Machine-learning estimates, not calculations

{"formula": "Ir(111) on Li2SiO3(100) (lithium metasilicate structure)", "xc": "ML-predicted r²SCAN+rVV10", "remark": "this method failed a lab check: a work of adhesion's change between two substrates", "work of separation [J/m²]": 0.62}